Task: estimate the ML-r²SCAN+U result for Co₃Gd₅O₁₂ in P1, No. 1.
Answer: shear modulus 67 GPa